Estimated by a model fitted to DFT

formula & system & functional & remark & trap level Et − Ev (+3/+2) [eV] \\
\hline
baddeleyite-type hafnium oxide & nitrogen-hafnium pair (N(O)–Hf(i)) & surrogate HSE06 & shallow levels aren't counted & 3.83 \\